Machine-learning estimates, not calculations

{"compound": "Fm-3m CaO(100) on P-4m2 Si3Ge(110) [diamond structure (100)]", "method": "estimated r2SCAN+rVV10", "work of separation [J/m²]": 1.22}
{"compound": "tetragonal Ti5Si4(001)/cubic LaP(100)", "method": "estimated r2SCAN+rVV10", "remark": "this method failed a lab check: work of separation", "work of separation [J/m²]": 1.75}
{"compound": "monoclinic CoGe(001)/trigonal Zr5Te6(10-11)", "method": "estimated r2SCAN+rVV10", "work of separation [J/m²]": 1.99}
{"compound": "trigonal ZrS2(0001)/orthorhombic Ba3P4(010)", "method": "estimated r2SCAN+rVV10", "work of separation [J/m²]": 0.69}